Rough figures, taken from calculations and perturbed at random

| Formula | Symmetry | System | Functional | Remark | Result |
|---|---|---|---|---|---|
| wurtzite gallium nitride | - | F–Ca complex (F_i–Ca_Ga) | approximate HSE06 | Ca_Ga–F_i can rearrange into a lower defect; F_i can rearrange into a lower defect | binding energy (positive if they attract) (Ca_Ga(-1) + F_i(-1) → Ca_Ga–F_i(-2)) 0.14 eV |
| 4H-silicon carbide | - | vacancy–Sc complex (VSi–ScSi) | approximate HSE06 | Sc_Si–v_Si(0) can rearrange into a lower defect; the host may rearrange around Sc_Si–v_Si(0); Sc_Si–v_Si can rearrange into a lower defect; v_Si can rearrange into a lower defect | binding energy (positive if they attract) (Fermi level at the valence band's top) 0.69 eV |
| diamond-cubic germanium | Fd-3m, No. 227 | In–In complex (InGe–InGe) | approximate HSE06 | - | binding energy (positive if they attract) (In_Ge(-1) + In_Ge(-1) + 2 h⁺ → In_Ge–In_Ge(0)) 0.13 eV |
| θ-alumina | - | H–Si complex (H_i–Si_Al) | approximate HSE06 | - | binding energy (positive if they attract) (Si_Al(+1) + H_i(-1) → Si_Al–H_i(0)) 0.99 eV |
| c-silicon | - | Fe–Al complex (Fe_i–Al_Si) | approximate HSE06 | - | binding energy (positive if they attract) (between neutral defects) 1.18 eV |
| ferroelectric orthorhombic hafnium oxide | - | N–F complex (NO–FO) | approximate HSE06 | - | binding energy (positive if they attract) (F_O(-1) + N_O(-1) → F_O–N_O(-2)) 0.38 eV |
| monoclinic zirconia | - | N–Ca complex (NO–CaZr) | approximate HSE06 | the host may rearrange around Ca_Zr–N_O(0); the host may rearrange around Ca_Zr(0) | binding energy (positive if they attract) (between neutral defects) 3.14 eV |
| monoclinic gallium oxide | - | H–Sn complex (H_i–Sn_Ga) | approximate HSE06 | - | binding energy (positive if they attract) (between neutral defects) -0.34 eV |
| A-lanthanum oxide | - | Al–Al complex (AlLa–AlLa) | approximate HSE06 | - | binding energy (positive if they attract) (Fermi level at mid-gap) -0.1 eV |
| MgO | Fm-3m | Li on Mg's site next to Sc on Mg's site | approximate HSE06 | - | binding energy (positive if they attract) (between neutral defects) 6.25 eV |
| wurtzite AlN | P63mc | Li on Al's site next to Y on Al's site | approximate HSE06 | the host may rearrange around Li_Al–Y_Al(+1) | binding energy (positive if they attract) (Li_Al(+1) + Y_Al(0) → Li_Al–Y_Al(+1)) 1.04 eV |
| HfZrO4 | Pc | vacancy of Hf next to interstitial H, an ordered alloy | approximate HSE06 | the host may rearrange around v_Hf–H_i(0); v_Hf(0) can rearrange into a lower defect; the host may rearrange around v_Hf(0); v_Hf can rearrange into a lower defect | binding energy (positive if they attract) (between neutral defects) 5.39 eV |